Please note that all values here are machine-learned estimates of the indicated method's results, not actual calculations or measurements. Some random noise has been added.

According to surrogate HSE, the defect-defect binding energy for Sn occupying one Mo site and O at a site normally held by S on neighbouring sites in monolayer MoS$_2$ (remark: all defects neutral) equals 0.4 eV.
Method: surrogate HSE; property: binding energy E_b for neutral pair from neutral constituents (> 0 is attractive); structure: the Ga_Mg-Zn_i complex in B1 MgO; value: 3.5 eV.
Applied to interstitial Al next to interstitial Na in diamond-cubic Ge (Fd-3m), surrogate HSE gives the E_b (positive if bound) for neutral pair from neutral constituents as 0.80 eV.
The surrogate HSE value of the binding energy Eb for neutral pair from neutral constituents (> 0 is attractive) for a Si–Ca defect pair (SiO–CaGe) in α-quartz germania is 7.3 eV.
In surrogate r²SCAN, the dopant segregation energy associated with the F_i defect sitting between the ScGe film and the Si(001) surface (remark: an idealized interface) is about -2.8 eV.
We report the surrogate r²SCAN segregation energy for Sc$_5$Pb$_3$ (relaxed from COD 2310215) on Ge(001) with P substituting for Ge at the interface (remark: an idealized interface) as -1.4 eV.
In this work, the binding energy Eb (positive if bound) for neutral pair from neutral constituents for B on Ge's site next to interstitial Co in diamond-cubic Ge (Fd-3m) at the surrogate HSE level is about 1.2 eV.
Evaluating the segregation energy (minimum dopant energy over interface sites minus its energy within the semiconductor) for an interstitial N atom at the buried interface of RuO$_2$ (rutile type)-covered Si(110) (remark: an idealized interface) with surrogate r²SCAN gives -2.3 eV.
Surrogate HSE | silicon substituting for oxygen adjacent to magnesium substituting for cerium in ceria (CeO2) (Fm-3m) | association energy (energy released on pairing) for neutral defects | 3.1 eV
In surrogate r²SCAN, the segregation energy per dopant atom associated with the Na_i defect at the buried interface of Lu$_3$Si$_5$-covered Ge(110) (remark: an idealized interface) is about -0.91 eV.
Density functional theory with surrogate HSE puts the E_b (neutral pair from neutral constituents, positive if bound) for a pair made of substitutional Mo on the Ti site and an Au interstitial (Mo_Ti–Au_i) in anatase O2Ti (I41/amd) at 0.5 eV.
Note on Zr at an interstitial site adjacent to Zn at an interstitial site (Zr_{i}–Zn_{i}) in zinc-blende Si0.5Ge0.5 (an ordered alloy): binding energy (positive if they attract) (between neutral defects) with surrogate HSE is about 1.43 eV.
Turning to an extra Zr atom between lattice sites attached to a single Al2V defect in diamond cubic Si (Fd-3m) (remark: all defects neutral), the surrogate HSE stepwise interstitial binding energy amounts to about 1.99 eV.
With the surrogate r2SCAN+rVV10 functional, the interfacial work of separation for an interface holding C at a dose of 5.5e14 cm^-2 between Sn(100) and BaO(001) (remark: this method failed a lab check: a work of adhesion's change between two substrates) works out to about 0.8 J m⁻².
The entry for the Co(0001)-on-Pt-ended PtCoO$_2$(0001) interface carrying 12.5 C atoms per square nanometre (remark: not checked against measurements) records the surrogate r²SCAN impurity-modified work of separation as 4.98 J m⁻².
